Values estimated by a neural network for materials that may not exist (not simulated directly):

crystal	method	Ev(ThSe2) - Ev(ZnS) [eV]
orthorhombic ThSe2(100) grown on cubic ZnS(110)	ML-r2SCAN+rVV10 with HSE06 band edges	0.55